Estimates, from a fitted model

# ML-estimated minimum direct gap [eV]; ML-estimated Young's modulus [GPa]; ML-estimated volume per atom [Å³]
GeP$_2$Se$_7$ = 1.8 24.5 27
BaDyCuS$_3$ (Pnma, no. 62) = 2.4 81 23
Cu$_2$B$_3$H$_{18}$I$_9$N$_3$ = 2.3 15.0 17.8
Sr3N2 (Ia-3) = 1.6 68 23
H$_2$AgBi(ClBr$_2$)$_2$ = 3.1 17.8 25
ZrNF = 3.6 218 12.4
CsPt$_2$Br$_5$ = 2.1 18.3 31
Tl$_2$Ga$_4$SiNi$_2$S$_{11}$ = 2.3 55 22